Estimated by a model fitted to DFT

## Ta(100)/Co2MnSi(110) interface
surrogate r2SCAN+rVV10 results
separation work: 4.24 J/m²

## Cr3C(001)/CuGaS2(103) interface
surrogate r2SCAN+rVV10 results
remark: this method failed a lab check: work of separation
separation work: 3.38 J/m²